Properties predicted by machine learning for real and hypothetical materials (not first-principles results).

ML-DFT (r2SCAN) run on LaYGaCu10RuAu10 in #156 finished: ρ = 13.0 g/cm^3
ML-r2SCAN+rVV10 run on C5H7Cl3O in #14 finished: ρ = 1.70 g/cm^3
ML-DFT (r2SCAN) run on Zr4Ta8GaFe3 in #65 finished: ρ = 12.0 g/cm^3
ML-DFT (r2SCAN) run on Li4Au2InSn in R3m finished: ρ = 7.93 g/cm^3